Estimated by a model fitted to DFT

Crystal, Theory, W_sep [J m⁻²]
film of α-Ti2Se(100) on trigonal Ti2O(0001), ML-r²SCAN+rVV10, 3.57
film of hexagonal La(0001) on hexagonal LiPd(0001), ML-r²SCAN+rVV10, 3.32